Estimates from a network trained on simulations for materials that may not exist (not simulated directly).

| compound | theory | remark | work of separation [J m-2] |
|---|---|---|---|
| P4/mbm KAlF4(001) on I23 Bi12GeO20(100) | ML-r2SCAN+rVV10 | this method failed a lab check | 0.3 |
| film of P-3m1 La2O2Se(01-11) on I4/mmm Sr2TiO4(001), lattice match 2 | ML-r2SCAN+rVV10 | this method failed a lab check | 0.8 |
| Im-3m Li(110) on I4mm BaSrTi2O6(110) [perovskite (100)] | ML-r2SCAN+rVV10 | this method failed a lab check | 2.2 |
| R-3c LaAlO3(0001) on P-3m1 SrZn2P2(0001), fit 2 | ML-r2SCAN+rVV10 | this method failed a lab check | 0.9 |
| film of P63/mmc Zr(0001) on P-1 HfZrO4(001) [baddeleyite (001)] | ML-r2SCAN+rVV10 | this method failed a lab check | 2.7 |
| Fm-3m Pt(111) on Ima2 Sr2In2O5(100) | ML-r2SCAN+rVV10 | this method failed a lab check | 2.1 |
| Pa-3 SrN2O6(100) on I41/a BaMoO4(101), fit 3 | ML-r2SCAN+rVV10 | this method failed a lab check | 0.4 |
| film of I-42d AgInSe2(101) on Fddd Sc2S3(001) | ML-r2SCAN+rVV10 | this method failed a lab check | 0.6 |
| film of Fm-3m RbCl(100) on Pm-3m SrTiO3(110), lattice match 2 | ML-r2SCAN+rVV10 | this method failed a lab check | 0.4 |
| Fd-3m ScNi2(111) on Fm-3m Al(100) | ML-r2SCAN+rVV10 | this method failed a lab check | 4.0 |
| Fm-3m CaS(100) on Fm-3m Al(111) | ML-r2SCAN+rVV10 | this method failed a lab check | 0.7 |
| film of Fm-3m Pb(111) on Cmc21 Si2N2O(100) | ML-r2SCAN+rVV10 | this method failed a lab check | 1.8 |
| film of P63/mmc Mg(0001) on Pmmn CuTe(001) | ML-r2SCAN+rVV10 | this method failed a lab check | 0.6 |
| film of P63/mmc Ru(0001) on Cmcm CaPtO3(010) | ML-r2SCAN+rVV10 | this method failed a lab check | 2.7 |
| film of Cmce Ga(001) on Fm-3m GeTe(111) | ML-r2SCAN+rVV10 | this method failed a lab check | 0.9 |
| film of P42/mnm MgF2(110) on C2/c Li3TaO4(001) | ML-r2SCAN+rVV10 | this method failed a lab check | 1.0 |
| film of Fm-3m KF(100) on P4/mmm TaRu(101) | ML-r2SCAN+rVV10 | this method failed a lab check | 1.0 |
| Fm-3m CaF2(111) on Fd-3m ZnAl2S4(111) | ML-r2SCAN+rVV10 | this method failed a lab check | 0.8 |
| film of I4/mmm In(101) on P63/mmc BaNiO3(10-10) | ML-r2SCAN+rVV10 | this method failed a lab check | 0.8 |
| film of Fm-3m SrF2(110) on P3121 AlAsO4(0001) | ML-r2SCAN+rVV10 | this method failed a lab check | 1.2 |
| film of Fm-3m Mg2Si(111) on Im-3 IrP3(100) | ML-r2SCAN+rVV10 | this method failed a lab check | 1.5 |
| Pbca ZnAs(100) on P-3m1 CaMg2N2(10-11) | ML-r2SCAN+rVV10 | this method failed a lab check | 0.7 |
| I41md NbAs(101) on P63/mmc MoTe2(0001) | ML-r2SCAN+rVV10 | this method failed a lab check | 0.7 |
| P63/mmc Ti(10-10) on P63/mmc MoTe2(0001) | ML-r2SCAN+rVV10 | this method failed a lab check | 1.6 |